| crystal | symmetry | case | functional | remark | result |
|---|---|---|---|---|---|
| K3NaLa6Bi2Te14 | Ibam | - | ML-DFT-HSE06 | - | predicted VBM–CBM gap 1.8 eV |
| Ga3ScO6 | P-1 | interstitial Sr, in the growth that favours it most | ML-r²SCAN with HSE06 band edges | further charges may be stable | formation energy with the Fermi level at midgap 3.2 eV |
| C11H6ClMnO4S | P-1 | - | ML-r²SCAN+rVV10 | - | electron effective mass 10 m_0 |
| amorphous Si39Sc35Mg26 oxide | - | - | ML-DFT-HSE06 | a learned potential made the glass | predicted electronic band gap taking tail states into account 5.5 eV |
| I4/mmm Sr4As2O(101) on Pm-3m CsPbBr3(110), fit 2 | - | - | ML-r²SCAN+rVV10 with HSE06 band edges | - | valence band offset (Sr4As2O relative to CsPbBr3) 0.5 eV |
| HgSe2Ti2O7 | P-1 | - | ML-DFT-HSE06 | - | total (electronic + ionic) dielectric constant 14 |
| cubic NaCl(110)/orthorhombic Y3GaO6(110) heterojunction | - | - | ML-r²SCAN+rVV10 with HSE06 band edges | - | valence band offset (NaCl relative to Y3GaO6) -1.0 eV |
| Co3Mg gate on ZrO2 | - | - | ML-DFT-r2SCAN | a learned potential made the glass; this method failed a lab check | WF_eff 3.7 eV |
| amorphous 34.2In2O3-36.2ZnO-29.5SnO2 (mol%) | - | - | ML-r²SCAN+rVV10 | a learned potential made the glass | mass per unit volume 6.6 g/cm³ |
| tetragonal CuGaSe2(110)/cubic Ag3PO4(100) junction, coincidence cell 4 | - | - | ML-r²SCAN+rVV10 | this method failed a lab check | work of separation per unit area 1.0 J m⁻² |
| amorphous 74Lu2O3-26Bi2O3 (mol%) | - | - | ML-r²SCAN+rVV10 | a learned potential made the glass | mass per unit volume 9.1 g/cm³ |
| CaBa2Sn9 | P4/mmm | - | ML-DFT-r2SCAN | - | G 25 GPa |
| AgAuSb4 | P21/c | - | ML-r²SCAN+rVV10 | - | G 27 GPa |
| AlGaRh6O12 | Pmn21 | - | ML-DFT-r2SCAN | - | predicted VBM–CBM gap 1.0 eV |
| Y2AgAl3(010) slab | Cm | - | ML-DFT-r2SCAN | - | workfunction 3.9 eV |
| Cu(OH)Br(110) slab | Pbca | - | ML-RPBE | - | E_ads(H) from RPBE -0.2 eV |
| ScHfZnAl(110) slab | P4mm | - | ML-DFT-r2SCAN | - | specific surface energy 1.6 J m⁻² |
| Na2SrGeS4 | Fmm2 | Na-on-Ge antisite defect (NaGe), in the growth limit that most favours this defect | ML-r²SCAN+rVV10 with HSE06 band edges | further charges may be stable | formation energy with the Fermi level at midgap 2.3 eV |
| LaAu2GeN | Cmcm | - | ML-DFT-HSE06 | - | predicted VBM–CBM gap 0.0 eV |
| amorphous Ge15Se4Te81 | - | - | an ML model of a learned potential | - | density (d) 5.4 g/cm³ |
| I4/mcm CuAl2(211) on I-42m Cu2HgSiTe4(001) | - | - | ML-r²SCAN+rVV10 with HSE06 band edges | this method failed a lab check | φBn 0.1 eV |
| a-Si23Se77 | - | - | ML-DFT-HSE06 | a learned potential made the glass | predicted bandgap without tail states 2.7 eV |
| amorphous Fe57B35Al8 oxide | - | - | ML-r²SCAN with HSE06's shift | a learned potential made the glass; this method failed a lab check | predicted optical band gap Eg from the Tauc plot 4.1 eV |
| In0.375Ga0.625As0.5625Sb0.4375/In0.125Al0.875As0.125Sb0.875 interface, strained to In0.3125Ga0.6875Sb (001) | - | - | ML-HSE06 + SOC | this method failed a lab check | valence band offset (In0.375Ga0.625As0.5625Sb0.4375 relative to In0.125Al0.875As0.125Sb0.875) 0.3 eV |